A fitted model's guesses for known or invented materials (not simulated directly)

Q: What does ML-r2SCAN give for an amorphous SiO₂–HfO₂ dielectric stack incorporating a layer of V–Mo–O with cation fractions of 75% V and 25% Mo (remark: a learned potential made the glass; this method failed a lab check; the HfO2 is largely crystalline)?
A: The threshold shift is -0.239 V.

Task: estimate the ML-r2SCAN result for Zr₃Ta₃Al₃₀Zn (space group Amm2, orthorhombic) (remark: without LO-TO splitting).
Answer: highest zone-center phonon 409 cm⁻¹

Q: What does ML-r2SCAN+rVV10 give for the (0 3 1) face of Cs₁₂Ag₅BiCuV₅Te₂₄ (space group P1, triclinic)?
A: The surface energy is 0.22 J/m².

Q: What does ML-r2SCAN+U give for CoTi(PO₄)₂ (space group P1̄, triclinic)?
A: The bulk modulus is 63 GPa.

Q: What does ML-r2SCAN+rVV10 give for La₄AsNSe₂ (space group P2/m, monoclinic)?
A: The predicted band gap is 0.00 eV.

Q: What does ML-r2SCAN on a learned potential's paths give for O migration by the vacancy mechanism in HfSnO4 (space group Cmmm) (charge: -2, path: the easiest)?
A: The migration barrier is 1.33 eV.

Task: estimate the ML-r2SCAN result for the (1 0 0) face of GaMoTe₂ (space group C2/m, monoclinic).
Answer: surface energy 0.08 J/m²

Q: What does ML-r2SCAN with HSE06's shift give for amorphous Sb26As16Se58 (remark: a learned potential made the glass; this method failed a lab check)?
A: The predicted Tauc gap is 1.39 eV.